Predictions of a model fitted to DFT for known or invented materials (not first-principles results).

We ran ML-r²SCAN on La<sub>2</sub>Mn<sub>2</sub>Ni<sub>15</sub> intermetallic (R-3m, #166) and found that its plasma energy is 2.7 eV.
We ran ML-r²SCAN on Ba13Ti2Pt4Se7 (I4/mmm) and found that its plasma energy is 1.2 eV.
When HfPd6Si5 (Immm) is calculated with ML-r²SCAN, the plasma energy is 3.6 eV.
When Zr<sub>6</sub>RuCu<sub>2</sub> intermetallic (P-62m, #189) is calculated with ML-r²SCAN, the plasma energy is 3.0 eV.
When Ni<sub>2</sub>Pd<sub>2</sub>Sn intermetallic (P4/mbm, #127) is calculated with ML-r²SCAN, the plasma energy is 4.0 eV.
We ran ML-r²SCAN on Mg<sub>3</sub>Co<sub>11</sub> intermetallic (Immm, #71) and found that its plasma energy is 5.0 eV.
When Ba<sub>3</sub>Sn<sub>8</sub>Bi intermetallic (P3m1, #156) is calculated with ML-r²SCAN, the plasma energy is 2.7 eV.
When NiRhGe<sub>2</sub> (nickel rhodium germanide) (Pmc2<sub>1</sub>, #26) is calculated with ML-r²SCAN, the plasma energy is 3.6 eV.
When Zr<sub>8</sub>Ru<sub>3</sub>RhAu<sub>12</sub> intermetallic (R3m, #160) is calculated with ML-r²SCAN, the plasma energy is 2.4 eV.
When Ti<sub>5</sub>NiSn<sub>2</sub> intermetallic (Amm2, #38) is calculated with ML-r²SCAN, the plasma energy is 1.9 eV.
When HfCoNiCu intermetallic (Pmmm, #47) is calculated with ML-r²SCAN, the plasma energy is 2.7 eV.
When Fe<sub>3</sub>Ga intermetallic (Cmmm, #65) is calculated with ML-r²SCAN, the plasma energy is 5.4 eV.